Surrogate-model predictions

formula; functional; work of separation per unit area [J/m²]
film of hexagonal V2AlC (0001) on hexagonal MgB2 (10-11); ML-estimated r2SCAN+rVV10; 4.06
film of hexagonal Ru (0001) on monoclinic CoGe (110); ML-estimated r2SCAN+rVV10; 4.32